Estimates from a network trained on simulations for real and hypothetical materials (not simulated directly)

## Cd0.75Zn0.25Se/Mg0.875Cd0.125Se (substrate: InP(001))
ML-HSE06 + SOC results
remark: this method failed a lab check
conduction-band edge of Cd0.125Mg0.875Se above that of Zn0.25Cd0.75Se: 0.9 eV

## KSrYCl6 in P-31c, No. 163
ML-HSE06 hybrid DFT results
predicted band gap: 6.8 eV

## InAlN2 in Pmc2_1, No. 26, Mg at the Al position (MgAl)
an ML model of the study of a defect (r2SCAN, against HSE06's band edges) results
remark: further charges may be stable
formation energy of the defect with the Fermi level at mid-gap, under growth conditions that favour it: 0.9 eV

## glassy Pb13Ti10.7Nb8.5Bi4.8O63
ML-r2SCAN meta-GGA results
remark: a learned potential made the glass
static dielectric constant: 26

## Co2PdPt in P4/mmm, No. 123
ML-r2SCAN meta-GGA results
incompressibility: 208 GPa

## Hf8Nb3SbO26 in P2/m, No. 10
ML-r2SCAN meta-GGA results
incompressibility: 196 GPa

## PtCrNbO6 in P312
ML-r2SCAN meta-GGA results
modulus of rigidity: 104 GPa

## amorphous Si17Ga8S75
ML-r2SCAN+D3 results
remark: a learned potential made the glass
energy of formation per atom: -0.4 eV atom⁻¹

## cubic SrMnO3(100) grown on cubic C(100), coincidence cell 4
ML-r2SCAN+rVV10 results
remark: this method failed a lab check
work of interfacial separation: 4.2 J m-2

## bismuth telluride in R-3m, No. 166, Te vacancy hopping, ion charge: -2, path: the easiest
ML-HSE06 on a learned potential's paths results
diffusion energy barrier: 1.1 eV

## TaW3 in Immm, No. 71
ML-r2SCAN, quasi-harmonic to first order results
r²SCAN orientation-averaged coefficient of linear thermal expansion at 300 K: 5 ppm/°C

## Tl2CaMnCl6 in R-3, No. 148
ML-r2SCAN+U+rVV10 results
modulus of rigidity: 12 GPa

## P63mc ZnO(11-20) on Pm-3m SrTiO3(100)
ML-r2SCAN+rVV10 results
remark: this method failed a lab check
work of interfacial separation: 2.2 J m-2

## Zn15CdO16 in Cm, No. 8
ML-DFT-LDA results
modulus of rigidity: 36 GPa

## MgTe in C2/m, (021) surface
ML-r2SCAN+rVV10 results
ionization potential (IP): 5.7 eV

## kieserite (MgSO4·H2O), F at the O position (FO)
ML-HSE06 hybrid DFT results
remark: further charges may be stable
charge-state transition level (+/0) referenced to the VBM: 4.0 eV

## Ba6La6ZnCo4Ag in Cmc21
ML-r2SCAN meta-GGA results
ωp: 1.5 eV

## scandium arsenate in Fd-3m, No. 227
ML-HSE06 hybrid DFT results
electronic contribution to the dielectric constant: 3.6

## Rb3AgPb4 in Pmmn, No. 59
ML-r2SCAN meta-GGA results
predicted band gap: 0.6 eV

## Sc5HfIn4 in P4/mmm, No. 123
ML-r2SCAN meta-GGA results
ωp: 3.0 eV

## cubic MgO(100)/tetragonal Sr3SiO5(110) heterojunction
ML-r2SCAN+rVV10 with HSE06 band edges results
valence-band edge of MgO above that of Sr3SiO5: -1.0 eV

## boron trifluoride in I4_1/a, No. 88
ML-r2SCAN+U results
formation energy per atom: -3.0 eV atom⁻¹

## ErBiGeO5 in Pbca, No. 61, (010) facet
ML-r2SCAN meta-GGA results
γ_surf: 0.9 J m-2

## Ta3Al on amorphous SiO2
ML-r2SCAN meta-GGA results
remark: a learned potential made the glass; this method failed a lab check
effective gate work function φm,eff: 4.0 eV